At the ML-r2SCAN and r2SCAN+rVV10 level, monoclinic AgBe2AuS4 [Cm] shows a refractive index of 2.8. According to ML-DFT-HSE06, tetragonal BiGaCl4 [P-4] has a refractive index of 2.0. At the ML-DFT-HSE06 level, orthorhombic Ba2PbO4 (barium orthoplumbate) [Pbam] shows a refractive index of 2.1. According to ML-r2SCAN, of the electrons alone, at long wavelengths, rhombohedral Mg2BeZn9Se12 [R3m] has a refractive index of 2.4. At the ML-DFT-HSE06 level, tetragonal BaCrF4 [I4/mcm] shows a refractive index of 1.50. According to ML-DFT-HSE06, monoclinic Rb3RhF6 [C2/m] has a refractive index of 1.47. At the ML-HSE06, on the structure from r2SCAN+U, of the electrons alone, at long wavelengths level, orthorhombic Sr2YCoO5 [Pbcm] shows a refractive index of 2.0. According to ML-DFT-HSE06, Mg5Mn5Bi3P3O23 [P-1] has a refractive index of 1.9. According to ML-DFT-HSE06, tetragonal CrTiSbO6 [P4_2nm] has a refractive index of 2.2. According to ML-r2SCAN, of the electrons alone, at long wavelengths, RaAl2ThO6 [I4/mmm] has a refractive index of 2.0. At the ML-DFT-HSE06 level, PtVF6 [P-1] shows a refractive index of 1.8. According to ML-DFT-r2SCAN, orthorhombic Zn3Cd3Ni2S8 [Pbam] has a refractive index of 2.7. At the ML-r2SCAN+U and HSE06 level, CaMnF6 [R-3] shows a refractive index of 1.51. According to ML-r2SCAN and r2SCAN+rVV10, triclinic C20H15BrN2OS [P-1] has a refractive index of 1.8. According to ML-DFT-r2SCAN, tetragonal BaSi2O2N2 [I4mm] has a refractive index of 1.9. According to ML-DFT-r2SCAN, tetragonal DyBi2Te4Br [P4/mmm] has a refractive index of 3.7.